Estimates for ideal, clean interfaces

[ML-r²SCAN+rVV10] C2/m Nb6C5(11-1) on Cmcm SrSn(010): work of separation = 1.96 J/m²
[ML-r²SCAN+rVV10] FeS2 (100)/Rb2PtC2 (10-10): work of separation = 0.46 J/m²
[ML-r²SCAN+rVV10] PbBr2 (001)/TlInSe2 (100): work of separation = 0.3 J/m²
[ML-r²SCAN+rVV10] Bi4Se3 (0001)/Nb4AlC3 (0001): work of separation = 2.61 J/m²
[ML-r²SCAN+rVV10] Pnma TiSi(110) on Pnma ZrGe(001): work of separation = 2.57 J/m²
[ML-r²SCAN+rVV10] Cs (100)/NbIr (110): work of separation = 1.09 J/m²
[ML-r²SCAN+rVV10] YPt2 (110)/ZrS3 (001) (remark: this method failed a lab check: work of separation): work of separation = 1.79 J/m²
[ML-r²SCAN+rVV10] LiPd (0001)/Au (100): work of separation = 2.84 J/m²